Predictions of a model fitted to DFT for materials that may not exist (not simulated directly):

tetragonal Dy2MoO6 (dysprosium oxymolybdate) in P42/mnm; ML-r²SCAN (remark: 4f moments left out); net spin moment 0.000 μ_B/atom
tetragonal AlNi5Y in P4/mmm; ML-r²SCAN; reflectance dip wavelength 469 nm